Surrogate-model predictions

According to estimated r²SCAN+rVV10, Mg-terminated MgB2(0001) with an Y(0001) overlayer (remark: this method has passed no lab check, and failed one on pairs that react) has a work of separation of 2 J/m2. At the estimated r²SCAN+rVV10 level, Fm-3m Co2FeAl(100) on P63mc CdS(10-10) (remark: this method failed a lab check: work of separation) shows a work of separation of 1.7 J/m2.